Estimated by a model fitted to DFT

[ML-HSE06] 3C-SiC, nearest-neighbor pair of a Be atom occupying a Si site and B substituting for Si: binding energy for B_Si(-1) + Be_Si(-2) → B_Si–Be_Si(-3) = -1.04 eV
[surrogate HSE06] θ-Al2O3, Be interstitial paired with a Fe atom at an interstitial site: binding energy with pair and constituents neutral = 0.57 eV
[ML-estimated HSE06] rhombohedral LaAlO3, 1NN complex of one Se atom in place of a host O atom with one Ta atom in place of a host La atom: stabilization energy of the pair in Se_O(0) + Ta_La(-1) → Se_O–Ta_La(-1) = 0.86 eV
[ML-HSE06] c-Si, cobalt atom at an interstitial site next to a silicon atom at an interstitial site: stabilization energy of the pair in Co_i(0) + Si_i(0) → Co_i–Si_i(0) = 1.56 eV